Q: What does ML-r2SCAN give for the (041) surface of Mg5P2Te2 [Pbam]?
A: The E_vac − E_VBM is 4.80 eV.

Task: estimate the ML-r2SCAN result for the GaGeMgN3(101) surface [P2_1].
Answer: E_vac − E_VBM 5.35 eV

Task: estimate the ML-r²SCAN+rVV10 result for the S2Sn(0001) surface [P-3m1].
Answer: E_vac − E_VBM 7.03 eV

Task: estimate the ML-r2SCAN result for the Mo3O8Th(0001) surface [P-3m1].
Answer: E_vac − E_VBM 4.83 eV

Q: What does ML-r²SCAN+rVV10 give for the SnTe4Ti(010) surface [Cmc2_1]?
A: The E_vac − E_VBM is 4.70 eV.

Q: What does ML-r2SCAN give for the As2LiSe6TlZn2(011) surface [I222]?
A: The E_vac − E_VBM is 5.53 eV.

Task: estimate the ML-r2SCAN result for the (331) surface of CdCu26O27 [F-43m].
Answer: E_vac − E_VBM 5.42 eV

Task: estimate the ML-r²SCAN+rVV10 result for the AgHgInS3(010) surface [Cm].
Answer: E_vac − E_VBM 5.89 eV

Task: estimate the ML-r2SCAN result for the O6RuZr2(10-1) surface [P1].
Answer: E_vac − E_VBM 5.23 eV

Task: estimate the ML-r2SCAN result for the (010) surface of ZnBe3O4 [Pmn21].
Answer: E_vac − E_VBM 6.70 eV

Q: What does ML-r²SCAN+D4 give for the S3Zr(011) surface [P2_1/m]?
A: The E_vac − E_VBM is 6.11 eV.

Task: estimate the ML-r2SCAN result for the Gd3IrNO5(110) surface [Cmc2_1].
Answer: E_vac − E_VBM 3.57 eV

Q: What does ML-r²SCAN+rVV10 give for the CrFHO(11-20) surface [R3m]?
A: The E_vac − E_VBM is 4.11 eV.

Q: What does ML-r2SCAN give for the HfMgO8Sb2(110) surface [Immm]?
A: The E_vac − E_VBM is 7.77 eV.

Task: estimate the ML-r²SCAN+rVV10 result for the Cu5LiTa2Te8(113) surface [P-4m2].
Answer: E_vac − E_VBM 4.71 eV

Q: What does ML-r²SCAN+rVV10 give for the HLiO4S(010) surface [P2_1/c]?
A: The E_vac − E_VBM is 7.86 eV.